Neural-network predictions for real and hypothetical materials (not first-principles results):

Compound	Space group	Case	Method	Result
(041)-oriented Ga₂DySiC surface	Cmcm	-	ML-RPBE	E_ads(N) from RPBE -0.37 eV
Mn3FePtRh3	P4/mmm	(001) surface	ML-RPBE	DFT-RPBE CO adsorption energy -1.56 eV
(001)-oriented Ni₉Hf₂Mg surface	P4/mmm	-	an ML model of the study of adsorption in HSE06+D4 (starting from r2SCAN's structures)	H adsorption energy (HSE06+D4) -0.99 eV
(211)-oriented Zr₃Si₂ surface	P4/mbm	-	ML-RPBE	E_ads(N) from RPBE -2.37 eV
(113)-oriented In₅CrZr surface	P4/mmm	-	ML-RPBE	E_ads(H) from RPBE -0.12 eV
(201̄)-oriented Ir₆Co₂Ti₃Th surface	C2/m	-	ML-RPBE	E_ads(O) from RPBE -1.18 eV
(111)-oriented Sc₂GeAs surface	Cmcm	-	ML-BEEF-vdW, on RPBE's structures	BEEF-vdW nitrogen adsorption energy E_ads -0.46 eV
(116)-oriented Nb₃Se₂ surface	I4/mmm	-	ML-BEEF-vdW, on RPBE's structures	BEEF-vdW adsorption energy of CH₃ 0.34 eV
(101)-oriented Ni₈Ge surface	I4/mmm	-	ML-RPBE	E_ads(H) from RPBE -0.52 eV
(102)-oriented Ga₂ZnSiAs₄ surface	I4̄2m	-	an ML model of the study of adsorption in HSE06 (starting from r2SCAN's structures)	ΔE_ads(CO) at the HSE06 level -0.45 eV
(010)-oriented Zr₂Ca₂TeH₂O₁₀ surface	Cmmm	-	an ML model of the study of adsorption in HSE06+D4 (starting from r2SCAN's structures)	HSE06-D4 adsorption energy of CH₃ 1.33 eV
(110)-oriented SnHg₂SiP₄ surface	I4̄	-	ML-RPBE	E_ads(H) from RPBE -0.29 eV